Output of a DFT surrogate for real and hypothetical materials (not simulated directly):

crystal & functional & remark & result \\
\hline
PtTe(0001)/VN(100) stack & ML-r2SCAN+rVV10 & this method failed a lab check & work of separation W_sep 0.78 J/m² \\
CaGe on Ga2AsSb(001) & ML-DFT-r2SCAN & - & interfacial energy per unit area (γ_int) -0.23 J/m² \\